These calculated values have been blurred a little, so none is exact

approximate HSE06 predicts that a complex of C on the O site and a N atom occupying an O site in monoclinic HfO2 (remark: C_O–N_O(+7) may not be converged; the host may rearrange around C_O(+6); C_O(+6) may not be converged; a level of C_O–N_O may be missing) has a binding energy (positive if they attract) (C_O(+6) + N_O(+1) → C_O–N_O(+7)) of 0.04 eV.